Properties predicted by machine learning for known or invented materials (not simulated directly).

Task: estimate the ML-r2SCAN+rVV10 result for C2H8Cl3VNO (P-1, triclinic).
Answer: predicted aV (lowest direct gap) 0.2 eV

Task: estimate the ML-r²SCAN result for VZn2 (P63/mmc).
Answer: width of the energy range where the principal components of Re ε differ in sign 0.00 eV